Machine-learning estimates, not calculations

Q: What does surrogate HSE give for the complex formed by interstitial chlorine and a vacancy on the carbon sublattice (Cl_i–V_C) in 4H-silicon carbide?
A: The association energy (neutral defects, > 0 is attractive) is 4.33 eV.

Q: What does estimated HSE give for the complex formed by interstitial fluorine and oxygen-site chlorine (F_i–Cl_O) in HfSiO4 (hafnium silicate) (space group I41/amd)?
A: The association energy ((Cl_O-F_i)^{••} from Cl_O^{•} + F_i^{•}, > 0 is attractive) is 0.91 eV.

Task: estimate the surrogate HSE result for La on Al's site next to S on O's site in α-Al2O3 (space group R-3c).
Answer: association energy ((La_Al-S_O)^{•} from La_Al^{×} + S_O^{•}, > 0 is attractive) 0.84 eV

Q: What does ML-predicted HSE give for Li on Ga's site next to interstitial Mn in wurtzite GaN (space group P63mc)?
A: The association energy ((Li_Ga-Mn_i)′ from Li_Ga′′ + Mn_i^{•}, > 0 is attractive) is 2.27 eV.

Q: What does ML-HSE give for the complex formed by arsenic-site phosphorus and a gallium-on-arsenic antisite defect (P_As–Ga_As) in GaAs (gallium arsenide)?
A: The association energy (neutral defects, > 0 is attractive) is 0.23 eV.

Q: What does ML-predicted HSE give for Cr on Si's site next to N on Si's site in diamond cubic Si (space group Fd-3m)?
A: The association energy ((Cr_Si-N_Si)^{•} from Cr_Si^{•} + N_Si^{×}, > 0 is attractive) is 1.73 eV.

Q: What does surrogate HSE give for the complex formed by interstitial nitrogen and oxygen-site sulfur (N_i–S_O) in α-quartz silica (space group P3221)?
A: The association energy (Fermi energy at mid-gap, > 0 is attractive) is 0.66 eV.

Task: estimate the surrogate HSE result for the complex formed by nitrogen-site selenium and nitrogen-site arsenic (Se_N–As_N) in AlN (aluminum nitride).
Answer: association energy ((As_N-Se_N)^{×} from As_N^{×} + Se_N^{×}, > 0 is attractive) 0.18 eV

Q: What does ML-estimated HSE give for the complex formed by oxygen-site sulfur and oxygen-site chlorine (S_O–Cl_O) in cubic yttrium oxide?
A: The association energy ((Cl_O-S_O)^{×} from Cl_O^{×} + S_O^{×}, > 0 is attractive) is 0.32 eV.

Task: estimate the estimated HSE result for the complex formed by a gallium-on-oxygen antisite defect and gallium-site beryllium (Ga_O–Be_Ga) in monoclinic gallium oxide.
Answer: association energy ((Be_Ga-Ga_O)^{••••} from Be_Ga′ + Ga_O^{•••••}, > 0 is attractive) 4.03 eV

Q: What does ML-estimated HSE give for the complex formed by beryllium-site zinc and beryllium-site sodium (Zn_Be–Na_Be) in wurtzite beryllium oxide?
A: The association energy ((Na_Be-Zn_Be)′ from Na_Be′ + Zn_Be^{×}, > 0 is attractive) is -0.02 eV.

Task: estimate the estimated HSE result for the complex formed by interstitial fluorine and hafnium-site lanthanum (F_i–La_Hf) in o-hafnium oxide (space group Pca21).
Answer: association energy ((La_Hf-F_i)′′ from La_Hf′ + F_i′, > 0 is attractive) 0.47 eV